Surrogate-model predictions

ML-r2SCAN+rVV10 run on Au (110) (Fm-3m)/BaTe2 (112) (I4/mcm) junction (remark: this method failed a lab check: work of separation) finished: work of separation = 1.3 J/m²
ML-r2SCAN+rVV10 run on NbIr (101) (P4/mmm)/PbZrO3 (011) (Pbam) junction (remark: this method failed a lab check: work of separation) finished: work of separation = 2.2 J/m²